Estimated by a model fitted to DFT

Within ML-predicted r2SCAN, interstitial Bi diffusion in HfO2 [Pca21] (polar orthorhombic, charge -1) is found to have a migration barrier of 1.04 eV. A nearest-neighbor pair of a F atom at an interstitial site and Mn substituting for Mo in bulk 2H-MoS2 was studied in ML-estimated HSE06, where its binding energy in the neutral charge state equals 0.89 eV. The N monovacancy and the S_N substitutional defect side by side in wurtzite GaN was studied in estimated HSE06 (remark: shallow levels aren't counted), where its +2/+1 ionization level above the VBM equals 2.43 eV. A complex of Li at a site normally held by Ti and Li at a site normally held by Ti at nearest-neighbour separation in anatase TiO2 was studied in ML-estimated HSE06 (remark: shallow levels aren't counted), where its ε(+1/0) − E_V equals 0.96 eV. Within ML-HSE06, the Be_Al-Fe_Al pair in wurtzite AlN [P63mc] is found to have an association energy for Be_Al(-1) + Fe_Al(-1) → Be_Al–Fe_Al(-2) of -0.43 eV. Within ML-estimated HSE06, a single Na interstitial paired with Mg on the C sublattice at nearest-neighbour distance in diamond (remark: shallow levels aren't counted) is found to have a E(+1/0) − E_VBM of 1.48 eV. The -2 state of Mg_Zn bound to a nearest-neighbour Zn vacancy in ZnTe (zinc-blende) was studied in ML-predicted HSE06, where its energy barrier for diffusion (excluding formation) equals 1.3 eV. Within ML-HSE06, Li occupying one Hf site paired with H at an interstitial site at nearest-neighbour distance in Hf0.5Zr0.5O2 in hafnia's polar orthorhombic form, with Hf and Zr in alternate (001) planes is found to have a binding energy with pair and constituents neutral of 5.09 eV. As in place of one Si atom next to substitutional Au on the Si sublattice in zinc-blende SiGe (an ordered alloy) was studied in surrogate HSE06, where its binding energy for As_Si(+1) + Au_Si(-2) + e⁻ → As_Si–Au_Si(-2) equals 0.64 eV. The 1NN complex of the Na_i defect with substitutional Mg on the Al site in α-Al2O3 [R-3c] was studied in ML-HSE06, where its binding energy for Mg_Al(0) + Na_i(+1) → Mg_Al–Na_i(+1) equals 0.28 eV. Co atom at an interstitial site carrying total charge +3 in MgO (rock-salt) was studied in ML-estimated r2SCAN, where its migration barrier equals 0.97 eV. Interstitial hafnium diffusion in YF3 [Pnma] (orthorhombic, charge +4) was studied in estimated r2SCAN, where its migration barrier equals 2.31 eV. Within ML-HSE06, Ca on In's site next to interstitial H in bixbyite In2O3 (remark: shallow levels aren't counted) is found to have a +1/0 level, VBM-referenced of 0.33 eV. Barium on the tin site next to germanium at a tin site in rutile SnO2 was studied in ML-HSE06, where its binding energy with pair and constituents neutral equals 0.81 eV. Within ML-HSE06, a complex of Ti at a site normally held by B and the Cl_N substitutional defect at nearest-neighbour separation in h-BN (remark: shallow levels aren't counted) is found to have a thermodynamic charge transition level (0/-1) from the valence band of 4.85 eV. The H interstitial in the first coordination shell of the Br-on-Si substitution in 4H-SiC [P63mc] was studied in ML-estimated HSE06, where its binding energy for Br_Si(0) + H_i(+1) → Br_Si–H_i(+1) equals 1.91 eV.